ML estimates for possibly hypothetical materials:

[ML-DFT (r2SCAN)] CsNaNdTaO5 (space group P-1): Froehlich coupling parameter of the electron polaron = 4
[ML-r2SCAN+rVV10 and r2SCAN] RbCuO (space group Cmcm): Froehlich coupling parameter of the electron polaron = 2.9
[ML-DFT (r2SCAN)] CsBe2(NaO3)F2 (space group R32): Froehlich coupling parameter of the electron polaron = 6
[ML-DFT (r2SCAN)] CaY2Be2P4ON10 (space group P4bm): Froehlich coupling parameter of the electron polaron = 2.1